# Output of a DFT surrogate for materials that may not exist

ML-r2SCAN+rVV10 predicts that Gd5S4 (space group I4/m) has a predicted bandgap energy of 0.00 eV. ML-r²SCAN gives BaLiUNbOsO11 (space group P2221) a predicted bandgap energy of 1.34 eV. ML-r²SCAN gives Sc4Ni2Zn (space group R-3m) a predicted bandgap energy of 0.00 eV. ML-PBEsol gives RbYIr4 (space group R-3m) a predicted bandgap energy of 0.00 eV. ML-r²SCAN predicts that Ti2ZnGe4Pd2Pt (space group P-4m2) has a predicted bandgap energy of 0.00 eV. ML-r²SCAN predicts that Sr6AlOs2O12 (space group R-3m) has a predicted bandgap energy of 0.00 eV. ML-r2SCAN+rVV10 gives Mg3Ag3Pd2AuF20 (space group Ibam) a predicted bandgap energy of 0.40 eV. ML-r²SCAN predicts that LiZnPd (space group P63/mmc) has a predicted bandgap energy of 0.00 eV. ML-r2SCAN+rVV10 gives CsSeO2F (space group P21/m) a predicted bandgap energy of 3.84 eV. ML-r²SCAN predicts that alpha-Mn2GeO4 has a predicted bandgap energy of 1.23 eV. ML-r2SCAN+rVV10 gives C4H6La2Se2 (space group P21/c) a predicted bandgap energy of 2.59 eV. ML-r²SCAN predicts that Sb4P4Ir3Ru (space group I4/mmm) has a predicted bandgap energy of 0.00 eV.